Approximate values from a learned model for materials that may not exist (not first-principles results).

hexagonal Cr<sub>16</sub>Ge<sub>5</sub>C<sub>12</sub> in P-6m2 | ML-PBEsol | estimated VBM–CBM gap 0.00 eV